Surrogate-model predictions

ML-r2SCAN+rVV10 run on HgPo(100)/CaPtO3(011) (remark: this method failed a lab check: work of separation) finished: work of separation = 1.45 J/m2
ML-r2SCAN+rVV10 run on Ti9Se2(010)/V(100) finished: work of separation = 3.34 J/m2
ML-r2SCAN+rVV10 run on PtSb(10-10)/Fe(100) finished: work of separation = 2.65 J/m2
ML-r2SCAN+rVV10 run on W5Si3(110)/MgV2O6(001) (remark: this method failed a lab check: work of separation) finished: work of separation = 2.12 J/m2
ML-r2SCAN+rVV10 run on P63/mcm Ti5Si3(0001) on P63/mmc SrAgP(0001) (remark: this method failed a lab check: work of separation) finished: work of separation = 2.46 J/m2
ML-r2SCAN+rVV10 run on Cu3Au(110)/HfC(100) finished: work of separation = 2.41 J/m2
ML-r2SCAN+rVV10 run on Pd(001) on Zr-ended SrZrO3(101) (remark: this method failed a lab check: a work of adhesion's change between two substrates) finished: work of separation = 1.5 J/m2
ML-r2SCAN+rVV10 run on CrB4(001)/Tc(0001) finished: work of separation = 5.31 J/m2
ML-r2SCAN+rVV10 run on HfTe2(0001)/TiC(100) finished: work of separation = 0.45 J/m2
ML-r2SCAN+rVV10 run on fcc Co(110)/Pd3S(111) finished: work of separation = 3.23 J/m2
ML-r2SCAN+rVV10 run on TaNi2(110)/cubic ZnS(100) (remark: this method failed a lab check: work of separation) finished: work of separation = 2.36 J/m2
ML-r2SCAN+rVV10 run on Y2C(0001)/AlPO4(0001) (remark: this method failed a lab check: work of separation) finished: work of separation = 2.38 J/m2
ML-r2SCAN+rVV10 run on P42/nmc Nb4O5(100) on Fm-3m Pb(100) finished: work of separation = 1.75 J/m2
ML-r2SCAN+rVV10 run on LiPd(10-10)/CuAlTe2(110) (remark: this method failed a lab check: work of separation) finished: work of separation = 1.64 J/m2
ML-r2SCAN+rVV10 run on TbAs(100)/MnPd(001) finished: work of separation = 3.19 J/m2
ML-r2SCAN+rVV10 run on Pm-3m PbTiO3(110) on Fd-3m Si(100) finished: work of separation = 2.09 J/m2
ML-r2SCAN+rVV10 run on P4/mmm TaRu(111) on Pm-3m Ti3InN(100) finished: work of separation = 4.1 J/m2
ML-r2SCAN+rVV10 run on P63/mmc Tl(10-11) on Pm-3n Mo3Si(110) finished: work of separation = 2.28 J/m2
ML-r2SCAN+rVV10 run on Pm-3m Ni3Si(100) on Fm-3m Ag(100) finished: work of separation = 2.99 J/m2
ML-r2SCAN+rVV10 run on P3121 GaPO4(0001) on P63/mmc Na3P(10-10) finished: work of separation = 2.65 J/m2
ML-r2SCAN+rVV10 run on LuS(100)/Cu15Si4(110) finished: work of separation = 1.98 J/m2
ML-r2SCAN+rVV10 run on P42/mnm CrO2(100) on Fdd2 Au2O3(010) (remark: this method failed a lab check: work of separation) finished: work of separation = 1.48 J/m2
ML-r2SCAN+rVV10 run on Ta2N(0001)/BaSi2O5(100) (remark: this method failed a lab check: work of separation) finished: work of separation = 0.31 J/m2
ML-r2SCAN+rVV10 run on NbIr(101)/MnPt(101) finished: work of separation = 4.4 J/m2
ML-r2SCAN+rVV10 run on Ti6Ge5(010)/SrO(100) (remark: this method failed a lab check: work of separation) finished: work of separation = 1.11 J/m2
ML-r2SCAN+rVV10 run on TiN(100)/InGaAs2(001) [zincblende (100)] (remark: this method failed a lab check: work of separation) finished: work of separation = 1.14 J/m2
ML-r2SCAN+rVV10 run on NaMgF3(010)/Sr3Ti2O7(001) finished: work of separation = 1.97 J/m2
ML-r2SCAN+rVV10 run on Fm-3m Rh(111) on C2/m In2Ge2O7(110) (remark: this method failed a lab check: work of separation) finished: work of separation = 1.6 J/m2
ML-r2SCAN+rVV10 run on Bi2O2Te(103)/LaLuO3(100) finished: work of separation = 1.09 J/m2
ML-r2SCAN+rVV10 run on Pm-3n Mo3Si(110) on P4/mbm Nb3Si2(100) finished: work of separation = 4.81 J/m2
ML-r2SCAN+rVV10 run on Pt2Si(112)/YZn(110) finished: work of separation = 3.32 J/m2
ML-r2SCAN+rVV10 run on Rh(111) on TaC(110) (remark: this method has passed no lab check, and failed one on pairs that react) finished: work of separation = 5.27 J/m2